YTe/Si(001) interface by ML-r²SCAN with HSE06 band edges (remark: this method failed a lab check) => n-type Schottky barrier height 0.30 eV
CdS0.4375Se0.3125Te0.25/AlSb heterojunction on In0.875Al0.125As(001) by ML-HSE06+SOC (remark: this method failed a lab check) => valence band step from AlSb to CdS0.4375Se0.3125Te0.25 -1.02 eV
Si1−xSnx (x = 0.125)/AlAs heterojunction on Si(110) by ML-HSE06+SOC (remark: this method failed a lab check) => conduction band step from Si0.875Sn0.125 to AlAs 0.20 eV
amorphous 67.8TeO2–13Nb2O5–19.2ZrO2 (mol%) by ML-r²SCAN+rVV10 (remark: a learned potential made the glass) => Young's modulus 58 GPa